# Surrogate-model predictions for possibly hypothetical materials

compound	space group	case	functional	remark	result
Ca(001) bonded to CrB-structured VB(101)	-	-	ML-r²SCAN+rVV10	this method failed a lab check	work of separation 2.07 J/m2
tetragonal Th$_{2}$N$_{2}$Te(101)/cubic GaSb(111)A interface	-	-	ML-r²SCAN+rVV10 with HSE06 band edges	-	VBO (Th$_{2}$N$_{2}$Te relative to GaSb) -0.98 eV
Ni$_{15}$Ca$_{2}$P$_{13}$	Pba2	-	ML-r2SCAN	-	plasma frequency 2.29 eV
Sr3Ca6Zn3Po4S8	C2	(100) surface	ML-r²SCAN+rVV10	-	ionization potential 4.54 eV
stannite CdCu$_{2}$GeTe$_{4}$	-	Sb substituting for Te	ML-DD-RSH-CAM	further charges may be stable	(0/1-) thermodynamic transition level above the valence band edge 0.17 eV
Ru$_{4}$Ca$_{3}$Ba$_{3}$S$_{14}$	R$\bar{3}$m	-	ML-PBEsol+U	-	static dielectric constant ε$_{0}$ 19.7
AlMn$_{3}$	R$\bar{3}$m	-	ML-r2SCAN	-	predicted E$_{gap}$ 0.00 eV
AgLuTe$_{2}$	R$\bar{3}$m	neutral vacant Ag site, Ag-rich conditions	ML-r²SCAN+rVV10	-	defect formation energy -0.12 eV
ZrCa$_{4}$N$_{4}$	P$\bar{1}$	As substituting for Zr	ML-HSE06	further charges may be stable	(1+/0) thermodynamic transition level above the valence band edge 1.96 eV
amorphous aluminum calcium silicon oxynitride (Al$_{0.51}$Ca$_{0.27}$Si$_{0.22}$O$_{0.648}$N$_{0.552}$)	-	-	ML-r2SCAN	a learned potential made the glass	static dielectric constant 10.5
Rh(111) bonded to paratellurite-structured TeO$_{2}$(100)	-	-	ML-r²SCAN+rVV10 with HSE06 band edges	-	n-type SBH 2.10 eV
(101)-oriented PdNiTe surface	Pnma	-	ML-r²SCAN+rVV10	-	work function φ 4.70 eV
(0001)-oriented AlMn$_{3}$I$_{7}$ surface	R$\bar{3}$	-	ML-r²SCAN+U+rVV10	-	E$_{surf}$ 0.10 J/m2
MoTa on top of amorphous SiO$_{2}$	-	-	ML-r2SCAN	a learned potential made the glass	work of separation W$_{sep}$ without relaxation 2.15 J/m2
Pt in contact with AlAs(110)	-	-	ML-r2SCAN	-	interface energy E$_{int}$ -1.72 J/m2
In$_{4}$Ca	C2/m	-	ML-r2SCAN	-	plasma frequency 4.31 eV
IrInAl$_{5}$Ta	Pnnm	-	ML-PBEsol	-	bulk elastic modulus 124 GPa
Ga$_{2}$ZnPt$_{4}$Sc	P4/mmm	-	ML-r2SCAN	-	plasma frequency 5.96 eV
LiMgTi4Co2N7	P-3m1	-	ML-PBEsol+SOC	-	bulk resistivity at room temperature 84 uOhm cm
MgGeO$_{3}$	Cmc2$_{1}$	Er substituting for Mg, at the chemical potential limit most favorable to the defect	ML-r²SCAN with HSE06 band edges	further charges may be stable	ΔH$_{f}$ (E$_{F}$ = E$_{VBM}$ + E$_{g}$/2) 0.03 eV
Ni3PtTi2	Pm	-	ML-r2SCAN	-	plasma frequency 2.88 eV
Li$_{2}$SiO$_{4}$	Fd$\bar{3}$m	neutral vacant O site, O-rich conditions	ML-r²SCAN+U	-	defect formation energy 0.57 eV
CrAlF$_{6}$	P$\bar{3}$1c	-	ML-PBEsol+U	-	static dielectric constant ε$_{0}$ 5.17
Zr6TiSb2	P-62m	neutral Zr vacancy, Zr-rich	ML-r2SCAN	-	defect formation energy 2.30 eV
Lu$_{6}$Sr$_{4}$O$_{13}$	Iba2	-	ML-r2SCAN	-	static dielectric constant ε$_{0}$ 15.3
Ba$_{4}$LiB$_{3}$N$_{6}$	Im$\bar{3}$m	-	ML-HSE06	-	optical dielectric constant 4.03
orthorhombic Rb$_{2}$P$_{3}$(011)/monoclinic Y$_{2}$SiO$_{5}$(10$\bar{1}$) interface	-	-	ML-r²SCAN+rVV10 with HSE06 band edges	-	VBO (Rb$_{2}$P$_{3}$ relative to Y$_{2}$SiO$_{5}$) 3.94 eV
RhCo$_{3}$Ti$_{4}$	Cmcm	-	ML-r2SCAN	-	plasma frequency 3.42 eV
Ag2LiSe3	P-3m1	neutral Ag vacancy, Ag-rich	ML-r²SCAN+rVV10	-	defect formation energy 0.82 eV
PtNi$_{5}$Fe$_{4}$	P4/mmm	-	ML-r2SCAN	-	plasma frequency 6.29 eV
Bi$_{2}$CuSe$_{4}$O$_{12}$	P2$_{1}$/c	-	ML-r²SCAN+U	-	predicted E$_{gap}$ 2.37 eV
Os(0001) bonded to rock salt-structured CaO(001)	-	-	ML-r²SCAN+rVV10	this method failed a lab check	work of separation 0.97 J/m2